Compound	Space group	Functional	Best-axis ρλ [×10⁻¹⁶ Ω m²]
RhTa3Pt4	No. 139	ML-r²SCAN	10.5